formula, symmetry, system, theory, ΔEf [eV]
niobium silicide Nb5Si3, #140, "neutral silicon vacancy, Si-rich regime", ML-DFT-r2SCAN, 3.40
cesium yttrium sulfide CsYS2, #63, "neutral sulfur vacancy, S-rich regime", ML-r2SCAN+rVV10, 5.03
zirconium platinum arsenide Zr4Pt15As, #123, "neutral platinum vacancy, Pt-rich regime", ML-DFT-r2SCAN, 0.73
Ti7Be3Si2N4, #10, "neutral titanium vacancy, Ti-rich regime", ML-DFT-r2SCAN, 2.85
erbium palladium germanide ErPd2Ge, #62, "neutral palladium vacancy, Pd-rich regime", ML-DFT-r2SCAN, 1.71
SrGe3Si4, #166, "neutral strontium vacancy, Sr-rich regime", ML-DFT-r2SCAN, 2.94
sodium titanium nitride NaTi3N4, #194, "neutral nitrogen vacancy, N-rich regime", ML-DFT-r2SCAN, 2.41
Bi4PbSe7, P-3m1, "neutral Se vacancy, Se-rich", ML-HSE06+D3, 1.94
AgP2Te4, #227, "neutral silver vacancy, Ag-rich regime", ML-r2SCAN+rVV10, 0.50
FeSiGe, #107, "neutral iron vacancy, Fe-rich regime", ML-DFT-r2SCAN, 1.74
thallium neodymium selenide TlNdSe2, #166, "neutral selenium vacancy, Se-rich regime", ML-DFT-r2SCAN, 4.31
Mn3CuSc4 intermetallic, #229, "neutral copper vacancy, Cu-rich regime", ML-DFT-r2SCAN, 1.18
titanium niobium aluminum carbide Ti2Nb2AlC3, #194, "neutral aluminum vacancy, Al-rich regime", ML-DFT-r2SCAN, 2.86
CuRhGeS4, #122, "neutral germanium vacancy, Ge-rich regime", ML-DFT-r2SCAN, 3.09
potassium titanium fluoride K2TiF6, #186, "neutral titanium vacancy, Ti-rich regime", ML-DFT-r2SCAN, 16.49
NiIrGa intermetallic, #8, "neutral nickel vacancy, Ni-rich regime", ML-DFT-r2SCAN, 0.68
scandium tin antimonide Sc5Sn2Sb, #140, "neutral tin vacancy, Sn-rich regime", ML-DFT-r2SCAN, 2.96
ScIrSn intermetallic, #189, "neutral tin vacancy, Sn-rich regime", ML-DFT-r2SCAN, 2.53
BaSb2O6, #162, "neutral oxygen vacancy, O-rich regime", ML-DFT-r2SCAN, 4.00
SrAu5 intermetallic, #191, "neutral gold vacancy, Au-rich regime", ML-DFT-r2SCAN, 0.55
Mg3PN, Pm-3m, "neutral N vacancy, N-rich", ML-DFT-r2SCAN, 4.51
Ca9HoGa6Ag3 intermetallic, #147, "neutral calcium vacancy, Ca-rich regime", ML-DFT-r2SCAN, 1.40
scandium gallium oxide ScGaO3, #185, "neutral oxygen vacancy, O-rich regime", ML-DFT-r2SCAN, 4.94
silver mercury tin telluride Ag2HgSnTe4, #121, "neutral tellurium vacancy, Te-rich regime", ML-r2SCAN+rVV10, 1.39